Predictions of a model fitted to DFT for materials that may not exist (not calculations)

Calculations on the Tl(0001)–Al2O3(11−20) (corundum structure) interface with ML-r2SCAN+rVV10 (remark: this method failed a lab check) yield a work of separation of 0.48 J m-2.
Calculations on C13H10ClNO (P-1) with ML-hybrid DFT (HSE06) (remark: without LO-TO splitting) yield a top zone-centre optical mode of 3136 1/cm.
Calculations on AlPPt10Ru2 (P4/mmm) with ML-DFT (r2SCAN) yield a predicted bandgap of 0.00 eV.
Calculations on a (011)-oriented C10H12InN6O2PdSe4 surface (P-1) (from the bulk band edges) with ML-hybrid DFT (HSE06) yield a VBM depth below vacuum of 6.16 eV.
With ML-r2SCAN+rVV10 with HSE06 band edges, we obtain for the Cd(10-10)/1L PtS2 junction (remark: this method failed a lab check) an n-type SBH of 0.72 eV.
Calculations on AgCs4S8Se6Tl5 (P1) with ML-r2SCAN+rVV10 yield a formation energy from the elements of -0.56 eV per atom.
Calculations on the Pd(111)–Al2O3(01−12) (corundum structure) interface with ML-r2SCAN+rVV10 with HSE06 band edges yield an n-type SBH of 4.69 eV.
With ML-HSEsol, we obtain for La2Si5C2Se2O14 (C2) a formation energy from the elements of -2.55 eV per atom.
Calculations on KAuO2(011) [Pmmm]/AlInP2(112) [P-4m2] [zincblende (110)] with ML-r2SCAN+rVV10 (remark: this method failed a lab check) yield a work of separation of 1.14 J m-2.
With ML-r2SCAN with HSE06 band edges, we obtain for O incorporated on the As sublattice in ordered BeSiAs1.5P0.5 (C2) (in the growth environment that most promotes this defect) (remark: further charges may be stable) an energy of defect formation with the Fermi level at the gap centre of 3.29 eV.
Calculations on the (11-20) surface of RbMo6N7 (R-3) with ML-DFT (r2SCAN) yield a work function Φ of 3.45 eV.
Calculations on Ta2B(001) [I4/mcm]/YSe(100) [Fm-3m] with ML-r2SCAN+rVV10 (remark: this method failed a lab check) yield a work of separation of 2.23 J m-2.
With ML-DFT (r2SCAN), we obtain for CrLa2O8Te (Cmmm) (remark: without LO-TO splitting) a top zone-centre optical mode of 756 1/cm.
Calculations on LaInO3/KTa0.25Sb0.75O3 on Ba0.5Pb0.5SnO3(001) with an ML model of a dielectric-dependent hybrid+SOC (remark: this method failed a lab check) yield a barrier height for holes going from LaInO3 to KTa0.25Sb0.75O3 of 0.33 eV.
With ML-DFT (r2SCAN), we obtain for amorphous Co53N21Fe11Hf15 (remark: a learned potential made the glass) a density ρ of 9.70 g/cm³.
Calculations on monolayer TiS3 on Ti3C2Cl2 with ML-r2SCAN+rVV10 with HSE06 band edges (remark: this method failed a lab check) yield an n-type SBH of 0.30 eV.
With ML-DFT (r2SCAN), we obtain for Be3Tl on top of a-SiO2 (remark: a learned potential made the glass) an ideal work of separation with unrelaxed surfaces of 0.78 J m-2.
With ML-r2SCAN+rVV10, we obtain for Cl5Fr2NbO (I4mm) an effective mass of a hole (m*_h) of 2.77 m₀.
Calculations on the GaN(10-10)–ScIr interface with ML-DFT (r2SCAN) yield a specific interface energy γ_i of 0.54 J m-2.
With ML-DFT (r2SCAN), we obtain for the ZnO(0001)–Zr3Si2 interface a specific interface energy γ_i of -3.40 J m-2.
Calculations on Dy6Y5Al4Sb4Pt (P-62m) with ML-DFT (r2SCAN) yield a shear modulus G of 45.5 GPa.
Calculations on a (10-10)-oriented intermetallic YHfRe4 surface (P63mc) with ML-DFT (r2SCAN) yield a work function Φ of 3.47 eV.
With ML-DFT (r2SCAN), we obtain for the Cr–Au exchange defect in intermetallic AcCrAu3 (P63/mmc) (charge: 0) an energy cost of swapping two nearby atoms of 1.18 eV.
Calculations on the Bi(0001)–LiCl(110) (rock salt type) interface with ML-r2SCAN+rVV10 with HSE06 band edges yield an n-type SBH of 4.08 eV.